Surrogate-model predictions

1. monoclinic HfO2 in P21/c, Si on the Hf site next to a Ni_i interstitial: ML-predicted HSE06 binding energy (positive if they attract) (Si_Hf(0) + Ni_i(+3) → Si_Hf–Ni_i(+3)) 1.49 eV
2. tetragonal SrTiO3 in I4/mcm, F_O-Ni_i complex: ML-HSE06 binding energy (positive if they attract) (between neutral defects) 0.01 eV
3. cubic BN, single P atom replacing B in the first coordination shell of Cu at an interstitial site: estimated HSE06 stabilization energy of the pair in P_B(+2) + Cu_i(+1) → P_B–Cu_i(+3) -1.38 eV
4. rutile SnO2, beryllium substituting for tin next to zinc replacing a tin atom: surrogate HSE06 stabilization energy of the pair in Be_Sn(-1) + Zn_Sn(-2) → Be_Sn–Zn_Sn(-3) -0.1 eV
5. wurtzite BeO, Be monovacancy with an interstitial N atom as its nearest neighbour: ML-HSE06 (remark: shallow levels aren't counted) ε(0/-1) referenced to the valence band edge 2.63 eV
6. B4 ZnO, Si on the Zn sublattice paired with As on the O sublattice at nearest-neighbour distance: ML-predicted HSE06 (remark: shallow levels aren't counted) transition level above valence band (+2/+1) 0.45 eV
7. cubic diamond (C), interstitial Ni atom and the Si-on-C substitution on neighbouring sites: ML-predicted HSE06 complex binding energy for total charge -1 0.53 eV
8. 4H-SiC in P63mc, one Ag atom in place of a host Si atom adjacent to a single Mn interstitial: ML-estimated HSE06 pair binding energy (Ag_Si(-1) + Mn_i(+2) → Ag_Si–Mn_i(+1)) 2.59 eV
9. β-Si3N4, Te on N's site next to Zr on Si's site: estimated HSE06 (remark: shallow levels aren't counted) transition level above valence band (-2/-3) 5.64 eV
10. germanium, P on the Ge sublattice and the Te-on-Ge substitution on neighbouring sites: ML-estimated HSE06 Fermi-level-dependent binding energy at the valence band's top -1.01 eV
11. zinc-blende GaAs, nearest-neighbour pair of substitutional Sn on the Ga site and interstitial Cl: ML-predicted HSE06 binding energy evaluated at the valence band's top -0.31 eV
12. bulk 2H-WSe2, O on Se's site next to interstitial Ni: ML-predicted HSE06 complex binding energy with E_F at mid-gap 0.06 eV
13. zinc-blende GaSb in F-43m, Ni at a Ga site paired with Ta on the Ga site: surrogate HSE06 binding energy with the Fermi level at the conduction band's bottom 0.01 eV
14. monoclinic ZrO2, Zn occupying one Zr site and interstitial Be side by side: ML-HSE06 binding energy in the neutral charge state 8.01 eV
15. InGaZnO4 in P2/m, iron on the zinc site next to potassium in place of one gallium atom, an ordered alloy: ML-HSE06 binding energy associated with Fe_Zn(0) + K_Ga(-2) → Fe_Zn–K_Ga(-2) 0.06 eV
16. zircon-type HfSiO4, complex of phosphorus substituting for silicon and strontium substituting for silicon: ML-predicted HSE06 binding energy of the complex formed via P_Si(+1) + Sr_Si(0) → P_Si–Sr_Si(+1) 0.48 eV
17. Sc2O3, Hf_int carrying total charge +4, bixbyite: surrogate r2SCAN migration barrier 2.38 eV
18. fcc Rh, I_Rh–V_Rh complex: surrogate r2SCAN migration barrier 1.76 eV
19. theta-Al2O3 in C2/m, nearest-neighbour pair of B occupying one Al site and the O monovacancy: estimated HSE06 Fermi-level-dependent binding energy at the valence band's top 0.76 eV
20. zinc-blende InP, nearest-neighbour configuration of interstitial Cl and interstitial Fe: ML-HSE06 (remark: shallow levels aren't counted) ε(+1/0) referenced to the valence band edge 0.73 eV
21. rhombohedral LaAlO3, interstitial H adjacent to Re at a site normally held by Al: ML-estimated HSE06 binding energy of the +4 complex -0.37 eV
22. fluorite CaF2, O interstitial in the first coordination shell of Ba substituting for Ca: estimated HSE06 (remark: shallow levels aren't counted) +1/0 thermodynamic level below the CBM 8.05 eV
23. InGaAs2 in P-4m2, Si migration by the interstitial mechanism, ordered zinc-blende, charge +4: ML-estimated r2SCAN energy barrier for diffusion (excluding formation) 1.44 eV
24. bixbyite In2O3, empty In lattice site immediately neighbouring a vacancy left by a missing In atom: surrogate HSE06 (remark: shallow levels aren't counted) transition level above valence band (0/-1) 1.97 eV
25. ZrN, vacancy-assisted Ge on N sites (with V_N), rock-salt: estimated r2SCAN kinetic barrier to long-range diffusion 3.9 eV
26. Y2O3, Ba_Y–V_Y pair in charge state -4, bixbyite: surrogate r2SCAN rate-limiting migration barrier 2.66 eV
27. orthorhombic Si2N2O, K substituting for Si beside a Cl_O substitution: estimated HSE06 reaction energy gain for Cl_O(+1) + K_Si(-2) → Cl_O–K_Si(-1) 3 eV
28. A-La2O3, P on La's site next to a vacancy of La: ML-HSE06 complex binding energy, P_La(-2) + v_La(-3) → P_La–v_La(-5) -0.23 eV
29. romarchite (SnO), Cu_Sn-K_Sn pair: ML-predicted HSE06 association energy for Cu_Sn(-1) + K_Sn(-1) → Cu_Sn–K_Sn(-2) 0.04 eV
30. zinc-blende ZnSe, interstitial Li atom and the P_Se substitutional defect on neighbouring sites: estimated HSE06 energy lowering upon pairing, P_Se(-1) + Li_i(+1) → P_Se–Li_i(0) 0.64 eV
31. BAs in F-43m, C_B-V_B pair [0], zinc-blende: surrogate r2SCAN migration barrier 3.59 eV
32. GeO2 in P3121, #152, vanadium interstitial migration, α-quartz, triply positive: estimated r²SCAN migration barrier 0.89 eV